Estimated by a model fitted to DFT

When the AcH$_2$(110) [Fm-3m]/PdCoO$_2$(01-12) [R-3m] interface is calculated with estimated r2SCAN+rVV10, the work of separation (WoS) is 2.16 J/m2.
When the YB$_4$(001) [P4/mbm]/Sr$_3$SiO(010) [Pnma] interface is calculated with estimated r2SCAN+rVV10 (remark: this method failed a lab check: work of separation), the work of separation (WoS) is 2.84 J/m2.